{"formula": "Ta₂Pd₃Se₈", "sg": "Pbam, orthorhombic", "xc": "ML-r2SCAN+rVV10", "vibrational Helmholtz free energy at 100 K [meV/atom]": 25.8}
{"formula": "Ag2NiGaF7", "sg": "Pnma", "xc": "ML-r2SCAN+U", "vibrational Helmholtz free energy at 100 K [meV/atom]": 41.4}